Surrogate-model predictions

| compound | functional | ideal work of separation [J m⁻²] |
|---|---|---|
| Fm-3m Cu(100) on R-3m PtCoO2(0001) | ML-r2SCAN+rVV10 | 5.2 |
| KLaTe<sub>2</sub> (0001)/La<sub>4</sub>Ti<sub>3</sub>O<sub>12</sub> (0001) stack | ML-r2SCAN+rVV10 | 0.5 |